Estimates from a network trained on simulations for materials that may not exist (not calculations).

Compound; Space group; System; Theory; Energy to exchange two nearby atoms [eV]
Cu4MgO3; P2; O and Mg on each other's sites, charge: 0; ML-DFT (r2SCAN); 5.67
lanthanum yttriate; R-3c, No. 167; La_Y + Y_La antisite pair, charge: 0; ML-r²SCAN+U; 1.12
FeCu3; Pm-3m; Cu and Fe on each other's sites, charge: 0; ML-DFT (r2SCAN); -0.12
MnPd6Ag5; Cmmm, No. 65; Pd_Ag + Ag_Pd antisite pair, charge: 0; ML-DFT (r2SCAN); 0.13
Cu2BaGeS4; I-42m; Cu and Ba on each other's sites, charge: 0; ML-DFT (r2SCAN); 2.97
Co3Mo2Pd15Pt; P4/nmm, No. 129; Co_Pd + Pd_Co antisite pair, charge: 0; ML-DFT (r2SCAN); 0.03
RuAl; P213; Al and Ru on each other's sites, charge: 0; ML-DFT (r2SCAN); 1.53
Ba3IrZn; P21/m, No. 11; Zn_Ir + Ir_Zn antisite pair, charge: 0; ML-DFT (r2SCAN); 0.66
MnPd2Te6; C2/m, No. 12; Te_Pd + Pd_Te antisite pair, charge: 0; ML-DFT (r2SCAN); 1.42
WBe12; P4/mmm, No. 123; Be_W + W_Be antisite pair, charge: 0; ML-DFT (r2SCAN); 2.26
Li2MgNpSe4; P2/m, No. 10; Li_Mg + Mg_Li antisite pair, charge: 0; ML-DFT (r2SCAN); 0.28
TiPt8Cu2; C2/m, No. 12; Pt_Cu + Cu_Pt antisite pair, charge: 0; ML-DFT (r2SCAN); 0.12
MgCu2; Cmcm, No. 63; Cu_Mg + Mg_Cu antisite pair, charge: 0; ML-DFT (r2SCAN); 0.63
Mg3In2Ga2; C2/m, No. 12; Ga_In + In_Ga antisite pair, charge: 0; ML-DFT (r2SCAN); 0.08
SrNd3Te4; Pm-3m, No. 221; Nd_Sr + Sr_Nd antisite pair, charge: 0; ML-DFT (r2SCAN); -0.03
Mg15TaSi16O48; Cm; Si and Ta on each other's sites, charge: 0; ML-DFT (r2SCAN); 1.64
Ca8Rh2Au3; C2/m, No. 12; Au_Rh + Rh_Au antisite pair, charge: 0; ML-DFT (r2SCAN); -0.03
PuNa₂K₃O₆; C2/m; Na–Pu antisite pair, charge: 0; ML-DFT (r2SCAN); 4.03
Mn5Si4; Pnma; Si and Mn on each other's sites, charge: 0; ML-DFT (r2SCAN); 2.25
Cd2HfGeP4; I-4, No. 82; Ge_Hf + Hf_Ge antisite pair, charge: 0; ML-DFT (r2SCAN); 0.54
AgBO2; P63/mmc; Ag and B on each other's sites, charge: 0; ML-DFT (r2SCAN); 5.90
BST 50/50; Fm-3m, No. 225; Ti_Sr + Sr_Ti antisite pair, charge: 0; ML-DFT (r2SCAN); 5.26
MgTi2Ir2; P4/mbm, No. 127; Ir_Ti + Ti_Ir antisite pair, charge: 0; ML-DFT (r2SCAN); 2.07
GaTi7N8; Fm-3m, No. 225; Ga_Ti + Ti_Ga antisite pair, charge: 0; ML-DFT (r2SCAN); -0.03